Q: What does ML-r²SCAN and HSE06 give for BeMoO4 (No. 216)?
A: The total infrared intensity is 6572 km/mol.

Task: estimate the ML-r2SCAN result for MgCoSi (No. 62).
Answer: states at the Fermi level 0.50 per eV per atom

Q: What does ML-r²SCAN+rVV10 give for In2Co4Sn3Te11 (No. 8)?
A: The net magnetic moment is 0.00 μB/atom.

Q: What does ML-r²SCAN+rVV10 and r²SCAN give for K2PtS2 (No. 71)?
A: The electron polaron mass is 1.3 m_e.

Task: estimate the ML-r2SCAN result for CuAlS2 (No. 122).
Answer: refractive index 2.5

Q: What does ML-r²SCAN+rVV10 give for KHoSe2 (No. 156)?
A: The transverse sound speed is 2.2 km/s.

Task: estimate the ML-r²SCAN+rVV10 shifted to the HSE06 gap result for CsOsH2Cl8 (I41/a).
Answer: birefringence at long wavelengths 0.04

Q: What does ML-r2SCAN give for Y2ScBe5B2 (No. 127)?
A: The interband ε2 (1.25 eV) is 18.